Estimates from a network trained on simulations for materials that may not exist (not first-principles results)

ML-r2SCAN+rVV10 with HSE06 band edges run on Na(110) on KBr(110) (rock salt structure) finished: barrier height Φ_Bn = 0.94 eV
ML-HSE run on KVTeO6 (space group Cc, no. 9) finished: static relative permittivity = 18.0
ML-r²SCAN run on Ti2MnAu (space group P4/mmm) finished: plasma frequency ω_p = 4.22 eV
ML-GW (G₀W₀@HSE06) run on HgBe4Te4 (space group R3m, no. 160) finished: estimated energy band gap = 1.78 eV
an ML model of a dielectric-dependent hybrid + spin-orbit coupling run on PbZrO3/K0.5Na0.5Ta0.5Nb0.5O3 on KNbO3(001) (remark: this method failed a lab check) finished: CBM of K0.5Na0.5Ta0.5Nb0.5O3 relative to PbZrO3 = -0.63 eV
ML-HSE run on Sr3SnO (space group Pnma), O vacancy (remark: further charges may be stable) finished: trap level E_t − E_v (+/0) = 0.27 eV
ML-GGA-PBEsol run on Sr7In3As2(131) slab (space group Cmmm, no. 65) finished: surface energy σ = 0.56 J/m2
ML-r²SCAN run on melt-quenched amorphous Fe0.64Co0.25Ta0.11 (remark: a learned potential made the glass) finished: density = 9.45 g/cm³
an ML model of the study of adsorption in HSE06+D4 (starting from r2SCAN+rVV10's structures) run on Li6LaAs3(10-10) slab (space group P63mc, no. 186) finished: E_ads(O) from HSE06+D4 = -0.32 eV
ML-r²SCAN run on La2FeRhO6 (space group P21/c), neutral Rh vacancy, Rh-rich finished: defect formation energy = 2.12 eV
ML-r²SCAN run on LaMg8Pt4 (space group Cmcm) finished: modulus of rigidity = 31.8 GPa
ML-HSE06 + spin-orbit coupling run on In0.125Al0.8125Ga0.0625N/GaN interface on a (10−10) In0.25Al0.75N substrate (remark: this method failed a lab check) finished: CBM of GaN relative to In0.125Al0.8125Ga0.0625N = -0.46 eV
ML-r²SCAN run on MoNi9Mg2 (space group P4/mmm, no. 123) finished: plasma frequency ω_p = 2.48 eV
ML-r²SCAN run on Sc2FeAu8(113) slab (space group P4/mmm, no. 123) finished: surface energy σ = 1.10 J/m2
ML-r²SCAN run on YMgAl5C5 (space group P63mc) finished: bulk elastic modulus = 157 GPa
ML-r2SCAN+rVV10 run on MgV2O6(001) on CsPbF3(100) (remark: this method failed a lab check) finished: work of separation per unit area = 0.62 J/m2
an ML model of a dielectric-dependent hybrid + spin-orbit coupling run on β-(Al0.75In0.25)2O3/β-Ga2O3 interface on a (001) β-Al0.5Ga1.5O3 substrate (remark: this method failed a lab check) finished: VBM of β-Al1.5In0.5O3 relative to β-Ga2O3 = -0.21 eV
ML-r2SCAN with HSE06 band edges run on La3Sn7 on AlGaN2(10-10) (remark: this method failed a lab check) finished: barrier height Φ_Bn = 1.90 eV
ML-r²SCAN run on ordered Na0.5Li0.5La2FeO6 (space group P-1, no. 2) finished: ΔE_f = -2.67 eV/atom
ML-r²SCAN run on melt-quenched amorphous W0.71B0.16Bi0.13 (remark: a learned potential made the glass; the modulus is about 15% above a fully relaxed glass's) finished: Young's modulus (Y) = 156 GPa
ML-r2SCAN+rVV10 run on glassy S0.74Sb0.22Ge0.04 (remark: a learned potential made the glass) finished: formation energy = -0.08 eV/atom
ML-r2SCAN+U run on AlTi15O32 (space group Cm, no. 8) finished: m_e* = 7.6 m₀
ML-r²SCAN run on La2SeS2 (space group P-3m1) finished: estimated energy band gap = 2.47 eV
ML-r2SCAN+rVV10 with HSE06 band edges run on AlN(11-20) grown on Cu2ZnGeS4(110) finished: VBM of AlN relative to Cu2ZnGeS4 = -1.27 eV
ML-r²SCAN run on Mg2Zr4CN (space group P-3m1, no. 164) finished: intrinsic resistivity at 300 K = 40.0 micro-ohm cm
ML-GGA-PBEsol run on Nb3Cr2In (space group I4/mmm) finished: modulus of rigidity = 60 GPa
an ML model of a dielectric-dependent hybrid + spin-orbit coupling run on Sr0.5Ca0.5SnO3/BaTi0.75Ge0.25O3 interface on a (001) SrSnO3 substrate (remark: this method failed a lab check) finished: VBM of Sr0.5Ca0.5SnO3 relative to BaTi0.75Ge0.25O3 = -0.90 eV
ML-r²SCAN run on SrMg4Al2 (space group I4/mcm) finished: plasma frequency ω_p = 4.17 eV
ML-r²SCAN run on melt-quenched amorphous Mo0.61Zr0.24Si0.15 (remark: a learned potential made the glass; the modulus is about 15% above a fully relaxed glass's) finished: Young's modulus (Y) = 146 GPa
ML-r2SCAN+rVV10 run on N3SeO2F (space group Cc), (110) surface finished: E_vac − E_VBM = 7.67 eV
ML-HSE06+D3 run on Sc4O7Se (space group P21/c) finished: estimated energy band gap = 3.52 eV
an ML model of the study of a defect (r2SCAN+rVV10, against HSE06's band edges) run on LiInTe2 (space group I-42d), N on Te's site (remark: further charges may be stable) finished: mid-gap defect formation energy in the most favourable chemical-potential limit = 2.40 eV